Surrogate-model predictions

| Crystal | Symmetry | System | Method | Result |
|---|---|---|---|---|
| diamond cubic Si | Fd-3m | substitutional Se on the Si site immediately neighbouring one Fe atom in an interstitial position | ML-estimated HSE06 | Fermi-level-dependent binding energy at the conduction band's bottom 0.57 eV |
| β-Ga2O3 | C2/m | Fe on the Ga sublattice and one Fe atom in place of a host Ga atom on neighbouring sites | surrogate HSE06 | binding energy (positive if they attract) (Fe_Ga(0) + Fe_Ga(+1) → Fe_Ga–Fe_Ga(+1)) 0.13 eV |
| zinc-blende GaAs | - | Mg on Ga's site next to interstitial Cr | ML-estimated HSE06 | binding energy of the neutral pair 1.55 eV |
| wurtzite GaN | - | vacancy left by a missing Ga atom with Se substituting for N as its nearest neighbour | ML-estimated HSE06 | reaction energy gain for Se_N(+1) + v_Ga(-2) → Se_N–v_Ga(-1) 2.91 eV |
| monoclinic ZrO2 | - | first-neighbour pair formed by the Li_i defect and Ca at a site normally held by Zr | ML-HSE06 | binding energy for Ca_Zr(-2) + Li_i(+1) → Ca_Zr–Li_i(-1) 0.68 eV |
| Hf0.5Zr0.5O2 in hafnia's polar orthorhombic form, with Hf and Zr in alternate (001) planes | - | Ge replacing a Zr atom paired with a Cu atom at an interstitial site | estimated HSE06 | binding energy associated with Ge_Zr(0) + Cu_i(+1) → Ge_Zr–Cu_i(+1) 0.55 eV |
| bixbyite Sc2O3 | - | Sc in place of one O atom paired with a V_Sc vacancy | estimated HSE06 | complex binding energy, Sc_O(-1) + v_Sc(-3) → Sc_O–v_Sc(-4) 0.79 eV |
| diamond-cubic Ge | Fd-3m | C on Ge's site next to interstitial K | surrogate HSE06 | reaction energy gain for C_Ge(0) + K_i(+1) → C_Ge–K_i(+1) -0.05 eV |
| bixbyite In2O3 | - | Ga_In-P_O pair | surrogate HSE06 | binding energy for Ga_In(0) + P_O(+1) → Ga_In–P_O(+1) 0.96 eV |
| α-Al2O3 | R-3c | first-neighbour pair formed by one Sc atom in place of a host Al atom and Si substituting for Al | ML-predicted HSE06 | binding energy of the pair in charge state -3 1.18 eV |
| wurtzite ZnO | - | Na on the Zn sublattice and Re substituting for Zn on neighbouring sites | ML-estimated HSE06 | binding energy (positive if they attract) (Na_Zn(-1) + Re_Zn(+3) → Na_Zn–Re_Zn(+2)) 1.39 eV |
| zinc-blende ZnS | F-43m | Na at an interstitial site in the first coordination shell of an interstitial Na atom | estimated HSE06 | energy released by the reaction Na_i(+1) + Na_i(+1) + 2 e⁻ → Na_i–Na_i(0) -0.15 eV |
| polar orthorhombic HfO2 | - | F_O-K_i pair | ML-predicted HSE06 | binding energy, neutral complex from neutral partners 1.01 eV |
| w-AlN | - | O substituting for N paired with Zr in place of one Al atom | estimated HSE06 | binding energy (positive if they attract) (O_N(+1) + Zr_Al(+1) → O_N–Zr_Al(+2)) -0.6 eV |
| rock-salt MgO | - | B_Mg-Zr_Mg complex | ML-estimated HSE06 | binding energy (positive if they attract) (B_Mg(+1) + Zr_Mg(+2) → B_Mg–Zr_Mg(+3)) 0.01 eV |
| bulk 2H-WS2 | - | carbon at a sulfur site next to a titanium atom occupying a tungsten site | estimated HSE06 | binding energy (positive if they attract) (C_S(0) + Ti_W(-1) → C_S–Ti_W(-1)) 0.2 eV |
| β-Si3N4 | - | interstitial Fe atom paired with Mn on the Si sublattice at nearest-neighbour distance | ML-predicted HSE06 | reaction energy gain for Mn_Si(-2) + Fe_i(0) → Mn_Si–Fe_i(-2) 0.81 eV |
| cubic BN | - | As substituting for B paired with an extra, interstitial Li atom | ML-predicted HSE06 | binding energy (positive if they attract) (As_B(+2) + Li_i(+1) → As_B–Li_i(+3)) -1.34 eV |
| 4H-SiC | - | C_Si-Ca_C complex | ML-HSE06 | binding energy of the 0 complex 2.53 eV |
| α-SnO | - | Zn on Sn's site next to interstitial Cl | surrogate HSE06 | binding energy (positive if they attract) (Zn_Sn(-1) + Cl_i(+1) → Zn_Sn–Cl_i(0)) 0.87 eV |
| alpha-quartz SiO2 | P3221 | first-neighbour pair formed by the F_i defect and the Cu interstitial | surrogate HSE06 | binding energy (positive if they attract) (Cu_i(+1) + F_i(-1) → Cu_i–F_i(0)) 1.45 eV |
| antiferrodistortive SrTiO3 | - | Ca substituting for Ti next to the Nb-on-Sr substitution | ML-estimated HSE06 | complex binding energy for total charge -1 0.24 eV |
| SiGe, ordered as zinc blende (the real alloy is random) | - | Ga on Si's site next to Hf on Ge's site | ML-estimated HSE06 | binding energy for all-neutral constituents 0.04 eV |
| zinc-blende GaP | - | carbon in place of one phosphorus atom next to magnesium in place of one gallium atom | ML-HSE06 | binding energy (Fermi level at mid-gap) -0.36 eV |
| cubic BAs | - | Al_B substitutional defect and the Si_As substitutional defect side by side | ML-estimated HSE06 | charge-conserving binding energy for Al_B(0) + Si_As(-1) → Al_B–Si_As(-1) -0.18 eV |
| fluorite CeO2 | - | complex of N substituting for O and Na on the Ce sublattice at nearest-neighbour separation | ML-predicted HSE06 | binding energy (positive if they attract) (Fermi level at mid-gap) 2.06 eV |
| anatase TiO2 | I41/amd | nearest-neighbor pair of a Cl interstitial and Si in place of one Ti atom | estimated HSE06 | binding energy (positive if they attract) (Si_Ti(+1) + Cl_i(+1) → Si_Ti–Cl_i(+2)) 0.41 eV |
| hexagonal La2O3 | P-3m1 | P at a site normally held by O and Se occupying one O site side by side | estimated HSE06 | neutral binding energy 0.66 eV |
| rutile GeO2 | P42/mnm | lutetium on the germanium site next to scandium in place of one germanium atom | ML-estimated HSE06 | neutral-state association energy 0.7 eV |
| 2H-MoS2 | - | nearest-neighbour pair of Si occupying one Mo site and an interstitial Cu atom | estimated HSE06 | Fermi-level-dependent binding energy at the conduction band's bottom 1.23 eV |